Surrogate-model predictions

surrogate HSE06 gives N at a Si site next to Pt replacing a C atom in 3C-SiC (F-43m) (remark: shallow levels aren't counted) a E(0/-1) − E_VBM of 1.56 eV. ML-estimated HSE06 gives Al substituting for Zr paired with a V_O vacancy in Hf0.5Zr0.5O2 in hafnia's polar orthorhombic form, with Hf and Zr in alternate (001) planes (remark: shallow levels aren't counted) a position of the 0/-1 level above the VBM of 4.37 eV.